Calculated results with some random noise added

| Crystal | System | Theory | Remark | Result |
|---|---|---|---|---|
| monoclinic HfO2 | interstitial Li atom adjacent to Al occupying one Hf site | approximate HSE06 | some electrons of Al_Hf–Li_i(-1) may be the host's own | transition level above valence band (0/-1) 6.06 eV |
| α-Al2O3 | vacancy on the Al sublattice directly beside a single N atom replacing O | approximate HSE06 | N_O–v_Al can rearrange into a lower defect | E(0/-1) − E_VBM 2.92 eV |
| wurtzite GaN | S on the N sublattice next to substitutional Mn on the Ga site | approximate HSE06 | - | +2/+1 thermodynamic level (from VBM) 0 eV |
| β-Ga2O3 | vacant Ga site as a nearest neighbour of a single H interstitial | approximate HSE06 | the host may rearrange around v_Ga–H_i(+1); v_Ga–H_i can rearrange into a lower defect | energy of the +1/-1 transition above the valence band top 1.2 eV |